Machine-learning estimates, not calculations

Task: estimate the ML-estimated r2SCAN+rVV10 result for cubic PbTiO3 (100) on hexagonal BN (0001).
Answer: separation work 0.4 J m⁻²

Task: estimate the ML-estimated r2SCAN+rVV10 result for hexagonal CuS (0001) on cubic BN (111)A (remark: this method failed a lab check: work of separation).
Answer: separation work 1.2 J m⁻²

Q: What does ML-estimated r2SCAN+rVV10 give for cubic CoSi2 (111) on orthorhombic TiSi (001)?
A: The separation work is 3.5 J m⁻².

Task: estimate the ML-estimated r2SCAN+rVV10 result for cubic Al (100) on tetragonal LaSF (101) (remark: this method failed a lab check: work of separation).
Answer: separation work 0.9 J m⁻²

Task: estimate the ML-estimated r2SCAN+rVV10 result for Be(0001) on HfSi2(101) (C49 structure) (remark: this method has passed no lab check, and failed one on pairs that react).
Answer: ideal work of separation (W_sep) 2.2 J m⁻²

Q: What does ML-estimated r2SCAN+rVV10 give for cubic Ac (111) on hexagonal Li3N (10-10) (remark: this method failed a lab check: work of separation)?
A: The separation work is 0.8 J m⁻².

Task: estimate the ML-estimated r2SCAN+rVV10 result for tetragonal NbIr (110) on hexagonal Hf2S (0001).
Answer: separation work 4.8 J m⁻²

Q: What does ML-estimated r2SCAN+rVV10 give for orthorhombic NbB (111) on orthorhombic SnWO4 (010) (remark: this method failed a lab check: work of separation)?
A: The separation work is 1.2 J m⁻².

Q: What does ML-estimated r2SCAN+rVV10 give for Zr(0001) on TiO2(110) (brookite structure) (remark: this method failed a lab check: a work of adhesion's change between two substrates)?
A: The ideal work of separation (W_sep) is 3.1 J m⁻².

Q: What does ML-estimated r2SCAN+rVV10 give for tetragonal MnPd (001) on tetragonal YSi2 (001)?
A: The separation work is 4.2 J m⁻².

Task: estimate the ML-estimated r2SCAN+rVV10 result for trigonal HfTe2 (0001) on orthorhombic SrNbO3 (010).
Answer: separation work 1.1 J m⁻²

Task: estimate the ML-estimated r2SCAN+rVV10 result for tetragonal Nb21S8 (100) on tetragonal InBi (001).
Answer: separation work 1.6 J m⁻²

Q: What does ML-estimated r2SCAN+rVV10 give for cubic Ag (100) on cubic LuRh2 (110)?
A: The separation work is 2.6 J m⁻².

Q: What does ML-estimated r2SCAN+rVV10 give for cubic YPt2 (100) on tetragonal YSi2 (001)?
A: The separation work is 3.5 J m⁻².

Q: What does ML-estimated r2SCAN+rVV10 give for Ti-terminated 211 MAX-structured Ti2GaC (0001) with a CuZn (110) overlayer (remark: this method has passed no lab check, and failed one on pairs that react)?
A: The ideal work of separation (W_sep) is 4 J m⁻².

Q: What does ML-estimated r2SCAN+rVV10 give for Pm-3m BaNbO3(111) on Im-3m Na(110)?
A: The separation work is 0.9 J m⁻².